<!-- PbMg₀.₅Nb₀.₅O₃ ML-estimated elastic constant c11: 172 GPa -->